Surrogate-model predictions

{"compound": "Ta2Ni(110) on indium phosphide (111)B", "method": "estimated r2SCAN+rVV10", "remark": "this method failed a lab check: work of separation", "ideal work of separation [J m-2]": 3.66}
{"compound": "scandium digermanide (010) on niobium diboride (0001)", "method": "estimated r2SCAN+rVV10", "ideal work of separation [J m-2]": 4.62}
{"compound": "rock-salt niobium nitride (100) on osmium monosilicide (100)", "method": "estimated r2SCAN+rVV10", "remark": "this method failed a lab check: work of separation", "ideal work of separation [J m-2]": 3.48}
{"compound": "Ba2ZnSb2(010) on Si2CN4(100)", "method": "estimated r2SCAN+rVV10", "ideal work of separation [J m-2]": 0.76}
{"compound": "zirconium(0001) on indium(110)", "method": "estimated r2SCAN+rVV10", "ideal work of separation [J m-2]": 2.57}
{"compound": "thorium monotelluride (110) on lead telluride (100)", "method": "estimated r2SCAN+rVV10", "remark": "this method failed a lab check: work of separation", "ideal work of separation [J m-2]": 1.06}
{"compound": "P63/mcm Zr5Al3C(10-10) on Pnma Ni2Si(101)", "method": "estimated r2SCAN+rVV10", "ideal work of separation [J m-2]": 3.79}
{"compound": "tantalum(110) on sodium yttrium sulfide (10-14)", "method": "estimated r2SCAN+rVV10", "remark": "this method failed a lab check: work of separation", "ideal work of separation [J m-2]": 1.43}
{"compound": "Pm-3m NdHg(111) on Fm-3m Co2FeAl(111)", "method": "estimated r2SCAN+rVV10", "ideal work of separation [J m-2]": 3.11}
{"compound": "LaPt2(110) on TmIn3(110)", "method": "estimated r2SCAN+rVV10", "ideal work of separation [J m-2]": 2.64}
{"compound": "Co2Al9(001) on V3S(110)", "method": "estimated r2SCAN+rVV10", "ideal work of separation [J m-2]": 2.84}
{"compound": "P63/mmc Co(0001) on Pm-3m VIr3(110)", "method": "estimated r2SCAN+rVV10", "ideal work of separation [J m-2]": 4.46}
{"compound": "cadmium(0001) on Pt2B(0001)", "method": "estimated r2SCAN+rVV10", "ideal work of separation [J m-2]": 2.82}
{"compound": "holmium monosulfide (100) on Ba3As2O8(01-12)", "method": "estimated r2SCAN+rVV10", "remark": "this method failed a lab check: work of separation", "ideal work of separation [J m-2]": 0.98}
{"compound": "tetrapalladium sulfide (110) on aluminum phosphide (100)", "method": "estimated r2SCAN+rVV10", "remark": "this method failed a lab check: work of separation", "ideal work of separation [J m-2]": 2.85}
{"compound": "cerium(111)/spinel-type magnesium aluminate (001) interface", "method": "estimated r2SCAN+rVV10", "remark": "this method failed a lab check: a work of adhesion's change between two substrates", "ideal work of separation [J m-2]": 1.14}
{"compound": "tellurium(10-10) on titanium dioxide (110) [P4_2/mnm]", "method": "estimated r2SCAN+rVV10", "ideal work of separation [J m-2]": 0.26}
{"compound": "Pd3Te2(110) on strontium molybdate (101)", "method": "estimated r2SCAN+rVV10", "remark": "this method failed a lab check: work of separation", "ideal work of separation [J m-2]": 0.48}
{"compound": "I4/mmm WSi2(110) on Pm-3m TmTl(111)", "method": "estimated r2SCAN+rVV10", "ideal work of separation [J m-2]": 2.64}
{"compound": "nickel(100) on titanium dioxide (110) [P4_2/mnm]", "method": "estimated r2SCAN+rVV10", "remark": "this method failed a lab check: work of separation", "ideal work of separation [J m-2]": 1.52}
{"compound": "Ibam SiS2(010) on R-3m LaCuO2(01-12)", "method": "estimated r2SCAN+rVV10", "ideal work of separation [J m-2]": 0.32}
{"compound": "barium calcium tungstate (112) on InGaP2(100) [zincblende (110)]", "method": "estimated r2SCAN+rVV10", "ideal work of separation [J m-2]": 0.97}
{"compound": "scandium(0001)/O-terminated delafossite-type PtCoO2(01−11) interface", "method": "estimated r2SCAN+rVV10", "remark": "this method has passed no lab check, and failed one on pairs that react", "ideal work of separation [J m-2]": 5.15}
{"compound": "copper(100) on KLaO2(10-14)", "method": "estimated r2SCAN+rVV10", "remark": "this method failed a lab check: work of separation", "ideal work of separation [J m-2]": 0.75}
{"compound": "titanium diselenide (0001) on rubidium selenide (111)", "method": "estimated r2SCAN+rVV10", "remark": "this method failed a lab check: work of separation", "ideal work of separation [J m-2]": 0.31}
{"compound": "Hf3Al3C5(0001) on body-centered cubic tungsten(100)", "method": "estimated r2SCAN+rVV10", "ideal work of separation [J m-2]": 4.07}
{"compound": "niobium carbide (100) on iron palladium (101)", "method": "estimated r2SCAN+rVV10", "ideal work of separation [J m-2]": 2.59}
{"compound": "Pt2Te3(0001) on BaCu4S3(010)", "method": "estimated r2SCAN+rVV10", "remark": "this method failed a lab check: work of separation", "ideal work of separation [J m-2]": 0.41}
{"compound": "rhenium(10-10) on ScRh3(100)", "method": "estimated r2SCAN+rVV10", "ideal work of separation [J m-2]": 5.57}
{"compound": "Nb5Te4(110) on tribarium silicate (001)", "method": "estimated r2SCAN+rVV10", "remark": "this method failed a lab check: work of separation", "ideal work of separation [J m-2]": 0.95}
{"compound": "LiGa(110) on ruthenium(10-10)", "method": "estimated r2SCAN+rVV10", "ideal work of separation [J m-2]": 3.29}
{"compound": "P63mc CdBr2(0001) [4H polytype] on P63mc InN(0001)A", "method": "estimated r2SCAN+rVV10", "ideal work of separation [J m-2]": 0.71}